Recall: the ML-estimated Young's modulus of Hf₀.₀₈Ti₀.₉₂ is 105 gigapascals.
Recall: the ML-estimated Young's modulus of cubic Ga₀.₅₇₃₄Sn₀.₀₃₆₆Ni₀.₄₆Co₀.₉₃ [Pm3̄m] is 152 gigapascals.